* CoN4Sc2Ta in #14: ML-r2SCAN+rVV10 ΔH_f -1.51 eV/atom
* GaAs/InxAl1−xP (x = 0.5) heterojunction, pseudomorphic on In0.3125Al0.6875P(001): ML-HSE06+SOC (remark: this method failed a lab check) conduction-band edge of the second layer above that of the first layer 0.04 eV
* Ag29S71 glass (at.%): ML-r2SCAN+rVV10 (remark: a learned potential made the glass) mass per unit volume 4.24 g/cc
* H21C14Br2N13 in #36: ML-r2SCAN and r2SCAN+rVV10 low-frequency dielectric constant 4.17